{"formula": "amorphous Sc56N22H22 at 2.178 g/cm³", "xc": "ML-r²SCAN+rVV10", "remark": "a learned potential made the glass", "Young's modulus [GPa]": 102}
{"formula": "amorphous In0.51Zn0.35Sn0.14O1.4", "xc": "ML-r²SCAN+rVV10", "remark": "a learned potential made the glass", "Young's modulus [GPa]": 108}
{"formula": "amorphous Mg0.55N0.23H0.22 (mass density 2.640 g cm⁻³)", "xc": "ML-r²SCAN+rVV10", "remark": "a learned potential made the glass", "Young's modulus [GPa]": 124}
{"formula": "amorphous Ta0.57Si0.43O2.285", "xc": "ML-r²SCAN+rVV10", "remark": "a learned potential made the glass", "Young's modulus [GPa]": 76}
{"formula": "amorphous Sn0.87Ga0.1Zr0.03O1.95", "xc": "ML-r²SCAN+rVV10", "remark": "a learned potential made the glass", "Young's modulus [GPa]": 130}
{"formula": "amorphous Zr88Ta12 oxide", "xc": "ML-r²SCAN+rVV10", "remark": "a learned potential made the glass", "Young's modulus [GPa]": 135}
{"formula": "amorphous Ga0.14Se0.77S0.09", "xc": "ML-r²SCAN+rVV10", "remark": "a learned potential made the glass", "Young's modulus [GPa]": 16.1}
{"formula": "amorphous Zr0.08Sb0.22B0.59P0.11", "xc": "ML-r2SCAN meta-GGA", "remark": "a learned potential made the glass; the modulus is about 15% above a fully relaxed glass's", "Young's modulus [GPa]": 101}
{"formula": "amorphous Ge21In18As4Se57", "xc": "ML-r²SCAN+rVV10", "remark": "a learned potential made the glass", "Young's modulus [GPa]": 27.7}
{"formula": "amorphous Si0.75Sc0.25O1.875", "xc": "ML-r²SCAN+rVV10", "remark": "a learned potential made the glass", "Young's modulus [GPa]": 70}
{"formula": "amorphous B0.61Nb0.19Al0.16Hf0.04O1.71", "xc": "ML-r²SCAN+rVV10", "remark": "a learned potential made the glass", "Young's modulus [GPa]": 52.6}
{"formula": "amorphous Zr68Sc32 oxide", "xc": "ML-r²SCAN+rVV10", "remark": "a learned potential made the glass", "Young's modulus [GPa]": 141}
{"formula": "amorphous Nb0.75Ba0.25O2.125", "xc": "ML-r²SCAN+rVV10", "remark": "a learned potential made the glass", "Young's modulus [GPa]": 56}
{"formula": "amorphous W0.42Ba0.3Sc0.28O1.98", "xc": "ML-r²SCAN+rVV10", "remark": "a learned potential made the glass", "Young's modulus [GPa]": 48.2}
{"formula": "amorphous Ta0.77B0.23O2.27", "xc": "ML-r²SCAN+rVV10", "remark": "a learned potential made the glass", "Young's modulus [GPa]": 83}
{"formula": "amorphous Fe50B39Mg11", "xc": "ML-r2SCAN meta-GGA", "remark": "a learned potential made the glass; the modulus is about 15% above a fully relaxed glass's", "Young's modulus [GPa]": 185}
{"formula": "amorphous Y0.03Sb0.08Se0.89", "xc": "ML-r²SCAN+rVV10", "remark": "a learned potential made the glass", "Young's modulus [GPa]": 13.8}
{"formula": "amorphous Al42B35Si19P4 oxide", "xc": "ML-r²SCAN+rVV10", "remark": "a learned potential made the glass", "Young's modulus [GPa]": 70}
{"formula": "amorphous HfScSiOxNy (Hf:Sc:Si = 65:21:14, O:N = 50:50)", "xc": "ML-r²SCAN+rVV10", "remark": "a learned potential made the glass", "Young's modulus [GPa]": 157}
{"formula": "amorphous Cu72Nb28 oxynitride with 11% N", "xc": "ML-r²SCAN+rVV10", "remark": "a learned potential made the glass", "Young's modulus [GPa]": 74}
{"formula": "amorphous Hf54Fe25Zn21 oxide", "xc": "ML-r²SCAN+rVV10", "remark": "a learned potential made the glass", "Young's modulus [GPa]": 124}
{"formula": "amorphous Ta0.91Sc0.09O2.41", "xc": "ML-r²SCAN+rVV10", "remark": "a learned potential made the glass", "Young's modulus [GPa]": 93}
{"formula": "amorphous Al0.73Hf0.15Nb0.12O1.695", "xc": "ML-r²SCAN+rVV10", "remark": "a learned potential made the glass", "Young's modulus [GPa]": 151}
{"formula": "amorphous Al0.55Sr0.42Ti0.03O1.305", "xc": "ML-r²SCAN+rVV10", "remark": "a learned potential made the glass", "Young's modulus [GPa]": 79}